Machine-learning estimates, not calculations

| Formula | Space group | System | Method | Migration barrier [eV] |
|---|---|---|---|---|
| rutile germanium dioxide | P4_2/mnm | diffusion of the Ca_Ge-V_Ge complex, 6- charge state | estimated HSE06 | 2.52 |